Every entry in this file is a machine-learned estimate of what the listed functional would return, not a calculated or measured result. Some random noise has been added.

The relaxed film-substrate work of separation that surrogate r²SCAN assigns to TiN(001) bonded to OsO₂(110) (rutile type) with 5.0 atoms/nm² of Cl in between (remark: not checked against measurements) is 0.6 J m⁻².
The surrogate r2SCAN+rVV10 prediction for the work of separation of OsO₂(110) (rutile type) covered first with 7.5e14 Cl atoms per square centimetre and then with TiN(001) (remark: this method has passed no lab check, and failed one on pairs that react) is 1.3 J m⁻².
The surrogate r²SCAN value of the relaxed separation work for the Na(110)-on-LaAlO₃(112̄0) (rhombohedral perovskite type) interface carrying O at 6.2 atoms per nm² (remark: not checked against measurements) is 1.15 J m⁻².
According to surrogate r²SCAN, the interfacial work of separation (both surfaces relaxed, impurity retained by the one that binds it more strongly) for Ru(0001) on HfO₂(001) (baddeleyite structure) with 6.3 Cl atoms per square nanometre between them (remark: not checked against measurements) equals 0.1 J m⁻².
Evaluating the interfacial work of separation for a film of Cd(0001) on CoSi(110) (FeSi type) with S impurities at 1.2e15 cm⁻² at the interface (remark: this method has passed no lab check, and failed one on pairs that react) with surrogate r2SCAN+rVV10 gives about 1.1 J m⁻².
For the work of separation (relaxed, with the impurity staying on whichever surface gives the lower energy) for the interface between Ir(111) and Na₂O(111) (antifluorite type) containing a sheet density of 7.7e14 S atoms per cm² (remark: this method failed a lab check: a work of adhesion's change between two substrates), the surrogate r2SCAN+rVV10 value is 0.7 J m⁻².
Estimated work of separation for Al₂SiO₅(101) (andalusite type) covered first with 13.3 S atoms per square nanometre and then with Pt(111) (remark: this method failed a lab check: a work of adhesion's change between two substrates) (surrogate r2SCAN+rVV10): about 0.5 J m⁻².
Result for a layer of NiAl(110) on a substrate of ReB₂(101̄0) (rhenium diboride type) with 10.4 atoms of S per square nanometre sandwiched between them (remark: not checked against measurements), surrogate r²SCAN level, relaxed work of separation (impurity left on the energetically preferred surface): 0.3 J m⁻².
In the case of the Tl(0001)/MgB₂(101̄1) (aluminium diboride type) stack with Mg at 0.88 monolayer coverage between the layers (remark: this method has passed no lab check, and failed one on pairs that react), the relaxed separation work from surrogate r2SCAN+rVV10 is 1.2 J m⁻².
The entry for Ir(001)/Pd₂Si(101̄1) (Fe2P type) with Cl at 11.0 atoms per nm² between film and substrate (remark: this method has passed no lab check, and failed one on pairs that react) records the surrogate r2SCAN+rVV10 interfacial work of separation (both surfaces relaxed, impurity retained by the one that binds it more strongly) as about 1.3 J m⁻².
At the surrogate r²SCAN level, the work of separation for Re(0001) on La₂SiO₅(1̄01) (X1 oxyorthosilicate type) with 0.18 ML of Cl between them (remark: not checked against measurements) is about 0.1 J m⁻².
System: a film of Al₃Sc(111) on Zr-terminated ZrB₂(0001) (aluminium diboride type) with 1/3 ML of O at the interface (remark: this method has passed no lab check, and failed one on pairs that react); functional: surrogate r2SCAN+rVV10; relaxed separation work: 2.6 J m⁻².
For a system consisting of Cu(001) on Sb₂O₃(100) (valentinite type) with N at a coverage of 0.71 ML between them (remark: this method failed a lab check: a work of adhesion's change between two substrates), the surrogate r2SCAN+rVV10 relaxed work of adhesion is 0.37 J m⁻².
In the case of W(110)/ZrC(110) (rock salt type) with F at 1/3 monolayer coverage between film and substrate (remark: not checked against measurements), the work of separation from surrogate r²SCAN is 3.3 J m⁻².
